Within ML-r2SCAN meta-GGA, a (103)-oriented surface of tetragonal ZrVSi (I4/mmm, No. 139) is found to have a work function of 4.06 eV.
R-3m NaErS2(10-14) on Cmc21 Si2N2O(110) was studied in ML-r2SCAN+rVV10 (remark: this method failed a lab check), where its work of separation equals 1.25 J/m².
the interface between Pd(111) and zircon-structured YVO4(100) was studied in ML-r2SCAN+rVV10 (remark: this method failed a lab check), where its work of separation equals 0.87 J/m².
The (111) surface of Mg2CuIn (Pmm2) was studied in ML-r2SCAN meta-GGA, where its work function equals 3.85 eV.
monoclinic Ca3Au4Sb2 (C2/m, No. 12) was studied in ML-r2SCAN meta-GGA, where its shear modulus equals 26.7 GPa.
An yttrium-on-selenium antisite defect (Y_Se) in triclinic Rb4YSc3Te4Se4 (P-1, No. 2) was studied in ML-r2SCAN with HSE06 band edges (remark: further charges may be stable), where its transition level above valence band (0/-1) equals 1.62 eV.
Within ML-HSE06 + SOC, AlAs/In0.625Ga0.375P on GaAs(001) (remark: this method failed a lab check) is found to have a hole barrier from the first layer into the second of -0.13 eV.
the Si0.53125Ge0.34375Sn0.125/In0.25Ga0.75As heterojunction, strained to Ge (110) was studied in ML-HSE06 + SOC (remark: this method failed a lab check), where its hole barrier from the first layer into the second equals 0.22 eV.